Machine-learning estimates, not calculations

* FeAl₆ (111) grown on Hf₃Ge₂ (110): estimated r2SCAN+rVV10 work of interfacial separation 3.1 J/m²
* La (001)/Sc-terminated ScB₂ (0001) (aluminium diboride type): estimated r2SCAN+rVV10 (remark: this method has passed no lab check, and failed one on pairs that react) work of separation (WoS) 1.9 J/m²
* LaSn₃ (110) grown on ZrN (100): estimated r2SCAN+rVV10 work of interfacial separation 1.45 J/m²
* YPt₂ (111) grown on B₆O (0001): estimated r2SCAN+rVV10 (remark: this method failed a lab check: work of separation) work of interfacial separation 4.56 J/m²
* Al (111) grown on K₃Sb (10-10): estimated r2SCAN+rVV10 (remark: this method failed a lab check: work of separation) work of interfacial separation 0.54 J/m²
* MgB₂ (10-10) grown on MnF₂ (101): estimated r2SCAN+rVV10 (remark: this method failed a lab check: work of separation) work of interfacial separation 1.57 J/m²
* TiSi₂ (010) [Cmcm] grown on Ag₃Sn (001): estimated r2SCAN+rVV10 work of interfacial separation 2.16 J/m²
* Ru₂Si (010) grown on Re (10-11): estimated r2SCAN+rVV10 work of interfacial separation 5.38 J/m²
* V₆Si₅ (110) grown on SiO₂ (101) [I-42d]: estimated r2SCAN+rVV10 (remark: this method failed a lab check: work of separation) work of interfacial separation 2.46 J/m²
* In (101) grown on V₂C (010): estimated r2SCAN+rVV10 work of interfacial separation 2.75 J/m²
* Ta₂B (101) grown on ScAs (100): estimated r2SCAN+rVV10 work of interfacial separation 2.83 J/m²
* Ni₃B (010) grown on Ti₂O₃ (0001): estimated r2SCAN+rVV10 work of interfacial separation 3.47 J/m²
* Bi (0001)/Al-terminated Ti₂AlC (0001) (211 MAX type): estimated r2SCAN+rVV10 (remark: this method has passed no lab check, and failed one on pairs that react) work of separation (WoS) 0.75 J/m²
* trigonal SiO₂ (10-11) grown on XeF₂ (101): estimated r2SCAN+rVV10 work of interfacial separation 1.44 J/m²
* TbAs (100) grown on TmN (100): estimated r2SCAN+rVV10 (remark: this method failed a lab check: work of separation) work of interfacial separation 1.01 J/m²
* P6/mmm ScB2(0001) on P-31m SrSb2O6(11-20): estimated r2SCAN+rVV10 (remark: this method failed a lab check: work of separation) work of interfacial separation 4.98 J/m²
* LaSeF (0001) grown on BaCu₂Se₂ (101): estimated r2SCAN+rVV10 work of interfacial separation 1.11 J/m²
* NaHoS₂ (0001) grown on La₄O₄Se₃ (100): estimated r2SCAN+rVV10 work of interfacial separation 0.75 J/m²
* cubic La (111) grown on ScAl₃ (110): estimated r2SCAN+rVV10 work of interfacial separation 2.29 J/m²
* Cs (111) grown on hexagonal NbN (10-10): estimated r2SCAN+rVV10 work of interfacial separation 1.02 J/m²
* Fm-3m Pd(111) on Pm-3m Ti3AlC(110): estimated r2SCAN+rVV10 work of interfacial separation 5.38 J/m²
* P4/mmm TiAl(110) on P4mm PbTiO3(100): estimated r2SCAN+rVV10 (remark: this method failed a lab check: work of separation) work of interfacial separation 2.38 J/m²
* Hf₂Si (211) grown on Ni₃Sn₄ (100): estimated r2SCAN+rVV10 work of interfacial separation 3.36 J/m²
* Pnnm FeAs2(010) on Pnma NaMgF3(010): estimated r2SCAN+rVV10 work of interfacial separation 0.46 J/m²
* Sr₃P₂O₈ (0001) grown on CdTe (111)B: estimated r2SCAN+rVV10 work of interfacial separation 0.52 J/m²
* Ac (111) grown on Cu₃Al (001): estimated r2SCAN+rVV10 work of interfacial separation 2.51 J/m²
* CaSO₄ (010) grown on Rb₂TeCl₆ (100): estimated r2SCAN+rVV10 work of interfacial separation 0.35 J/m²
* LaCuO₃ (01-12) grown on WP₂ (021): estimated r2SCAN+rVV10 work of interfacial separation 3.01 J/m²
* P6/mmm ThNi2(10-11) on P2/c GdTaO4(001): estimated r2SCAN+rVV10 (remark: this method failed a lab check: work of separation) work of interfacial separation 1.58 J/m²
* Fe (110)/N-terminated Ti₃AlN (111) (antiperovskite type): estimated r2SCAN+rVV10 (remark: this method has passed no lab check, and failed one on pairs that react) work of separation (WoS) 4.01 J/m²
* trigonal SiO₂ (10-10) grown on Ca₃Ti₂O₇ (110): estimated r2SCAN+rVV10 work of interfacial separation 2.08 J/m²
* Nb₂Se (100) grown on Rh (100): estimated r2SCAN+rVV10 work of interfacial separation 3.68 J/m²